Machine-learning estimates for real and hypothetical materials (not simulated directly)

TcCr(PO4)2 (space group No. 11) by ML-r²SCAN+U -> predicted hydrostatic deformation potential of the lowest direct gap (dE/d ln V) -0.47 eV
Cd17H11ClO2 (space group No. 4) by ML-r²SCAN+rVV10 -> cell volume per atom 16.4 Å³/atom
TiAlPd4 (space group No. 123) by ML-r2SCAN -> average imaginary part of the interband relative permittivity (800–2500 nm) 27.1
Ge7H4SBr2 (space group No. 111) by ML-r²SCAN+SOC -> magnitude of the valence-band spin splitting 1.87 meV